- crystalline HfAlC2/a-ZrO2 interface: ML-DFT-r2SCAN (remark: a learned potential made the glass; this method failed a lab check) effective gate work function φ_m,eff 3.71 eV
- crystalline TaAlC2/a-HfSiO4 interface: ML-DFT-r2SCAN (remark: a learned potential made the glass; this method failed a lab check) effective gate work function φ_m,eff 4.57 eV
- La3V/a-Al2O3 interface, interfacial oxygen 4.5 nm⁻²: ML-DFT-r2SCAN (remark: a learned potential made the glass; this method failed a lab check) effective gate work function φ_m,eff 3.15 eV
- crystalline HfZrC2/a-Al2O3 interface, interfacial oxygen 4.5 nm⁻²: ML-DFT-r2SCAN (remark: a learned potential made the glass; this method failed a lab check) effective gate work function φ_m,eff 3.64 eV
- Ag3Zn/a-Al2O3 interface: ML-DFT-r2SCAN (remark: a learned potential made the glass; this method failed a lab check) effective gate work function φ_m,eff 3.98 eV
- crystalline VW/a-HfO2 interface: ML-DFT-r2SCAN (remark: a learned potential made the glass; this method failed a lab check) effective gate work function φ_m,eff 3.94 eV
- crystalline Al3Ag/a-Al2O3 interface: ML-DFT-r2SCAN (remark: a learned potential made the glass; this method failed a lab check) effective gate work function φ_m,eff 3.60 eV
- Sc3Hf/a-HfO2 interface: ML-DFT-r2SCAN (remark: a learned potential made the glass; this method failed a lab check) effective gate work function φ_m,eff 3.37 eV
- crystalline AlMo/a-Al2O3 interface, interfacial oxygen 4.5 nm⁻²: ML-DFT-r2SCAN (remark: a learned potential made the glass; this method failed a lab check) effective gate work function φ_m,eff 4.22 eV
- Be3Ca/a-ZrO2 interface: ML-DFT-r2SCAN (remark: a learned potential made the glass; this method failed a lab check) effective gate work function φ_m,eff 3.54 eV
- BiCa on amorphous Al2O3 with 2 O/nm² between them: ML-DFT-r2SCAN (remark: a learned potential made the glass; this method failed a lab check) effective gate work function φ_m,eff 3.78 eV
- FeNi/a-Al2O3 interface, interfacial oxygen 7 nm⁻²: ML-DFT-r2SCAN (remark: a learned potential made the glass; this method failed a lab check) effective gate work function φ_m,eff 5.76 eV
- Co3Ca/a-Al2O3 interface: ML-DFT-r2SCAN (remark: a learned potential made the glass; this method failed a lab check) effective gate work function φ_m,eff 3.34 eV
- Pd3Mg on amorphous ZrO2: ML-DFT-r2SCAN (remark: a learned potential made the glass; this method failed a lab check) effective gate work function φ_m,eff 4.47 eV
- largely disordered AlSr/a-Al2O3 interface, interfacial oxygen 7 nm⁻²: ML-DFT-r2SCAN (remark: a learned potential made the glass; this method failed a lab check) effective gate work function φ_m,eff 3.11 eV
- Zn3Co/a-SiO2 interface: ML-DFT-r2SCAN (remark: a learned potential made the glass; this method failed a lab check) effective gate work function φ_m,eff 3.93 eV
- HfPt/a-Al2O3 interface: ML-DFT-r2SCAN (remark: a learned potential made the glass; this method failed a lab check) effective gate work function φ_m,eff 3.93 eV
- crystalline IrW on amorphous HfO2 with 7 O/nm² between them: ML-DFT-r2SCAN (remark: a learned potential made the glass; this method failed a lab check) effective gate work function φ_m,eff 5.33 eV
- crystalline ZrAlN2 on amorphous HfO2 with 2 O/nm² between them: ML-DFT-r2SCAN (remark: a learned potential made the glass; this method failed a lab check) effective gate work function φ_m,eff 3.47 eV
- Ti3Al/a-Al2O3 interface: ML-DFT-r2SCAN (remark: a learned potential made the glass; this method failed a lab check) effective gate work function φ_m,eff 3.74 eV
- Ca3Pd on amorphous Al2O3: ML-DFT-r2SCAN (remark: a learned potential made the glass; this method failed a lab check) effective gate work function φ_m,eff 3.27 eV
- largely disordered Pt3Sr/a-SiO2 interface: ML-DFT-r2SCAN (remark: a learned potential made the glass; this method failed a lab check) effective gate work function φ_m,eff 3.48 eV
- Zr3Mo/a-SiO2 interface: ML-DFT-r2SCAN (remark: a learned potential made the glass; this method failed a lab check) effective gate work function φ_m,eff 3.61 eV
- largely disordered Al3Pb/a-HfO2 interface, interfacial oxygen 4.5 nm⁻²: ML-DFT-r2SCAN (remark: a learned potential made the glass; this method failed a lab check) effective gate work function φ_m,eff 3.57 eV